Values estimated by a neural network.

[ML-r2SCAN] Pr2HfNi18Pd (P4/nmm): cohesive energy including spin-orbit coupling = 4.8 eV/atom
[ML-r2SCAN] Y4ScHfO (Cmcm): cohesive energy including spin-orbit coupling = 5.0 eV/atom
[ML-r2SCAN] Ba2LiOsO6 (I4/mmm): cohesive energy including spin-orbit coupling = 5.3 eV/atom
[ML-r2SCAN+rVV10] CsKCa3Br8 (C2/m): cohesive energy including spin-orbit coupling = 3.7 eV/atom
[ML-r2SCAN] In4PtCu2 (R-3m): cohesive energy including spin-orbit coupling = 3.3 eV/atom
[ML-r2SCAN] Cu12In3Ge (P4/mmm): cohesive energy including spin-orbit coupling = 3.6 eV/atom
[ML-r2SCAN] NiAg2Ir2Pt (R-3m): cohesive energy including spin-orbit coupling = 4.7 eV/atom
[ML-r2SCAN] Zr2Co2Ni (Immm): cohesive energy including spin-orbit coupling = 5.3 eV/atom
[ML-r2SCAN] Mn3Al (Fm-3m): cohesive energy including spin-orbit coupling = 3.5 eV/atom
[ML-r2SCAN+rVV10] CaBi (Fm-3m): cohesive energy including spin-orbit coupling = 2.9 eV/atom
[ML-r2SCAN] Dy2NiSn6 (Fm-3m): cohesive energy including spin-orbit coupling = 3.8 eV/atom
[ML-r2SCAN] Sr2ZrTaSb6 (C2/m): cohesive energy including spin-orbit coupling = 3.8 eV/atom
[ML-r2SCAN] YPdZnBi2 (I-4m2): cohesive energy including spin-orbit coupling = 3.1 eV/atom
[ML-r2SCAN+rVV10] Sc6FeSi3Te5 (P4mm): cohesive energy including spin-orbit coupling = 4.7 eV/atom
[ML-r2SCAN] Ir2Cu3 (R-3m): cohesive energy including spin-orbit coupling = 4.8 eV/atom
[ML-r2SCAN+rVV10] NaAgSnI6 (P312): cohesive energy including spin-orbit coupling = 2.2 eV/atom
[ML-r2SCAN] Mg14CdAl (P-6m2): cohesive energy including spin-orbit coupling = 1.8 eV/atom
[ML-r2SCAN+rVV10] ordered Ge0.5Si0.5F3 (Fmmm): cohesive energy including spin-orbit coupling = 4.7 eV/atom
[ML-r2SCAN+rVV10] Y5Sc8Ge5Bi3Se18 (Immm): cohesive energy including spin-orbit coupling = 4.8 eV/atom
[ML-r2SCAN+rVV10] La4SbAsSe2 (P2/m): cohesive energy including spin-orbit coupling = 5.5 eV/atom
[ML-r2SCAN] Rh4Pt7Sb (Pmmm): cohesive energy including spin-orbit coupling = 5.0 eV/atom
[ML-r2SCAN] NdCa2Au2Ga7 (R-3m): cohesive energy including spin-orbit coupling = 3.5 eV/atom
[ML-r2SCAN] Sr2Ni9Ge8Pt2Rh (P-4m2): cohesive energy including spin-orbit coupling = 4.5 eV/atom
[ML-r2SCAN] CuB2P2Ru (I4/mcm): cohesive energy including spin-orbit coupling = 5.0 eV/atom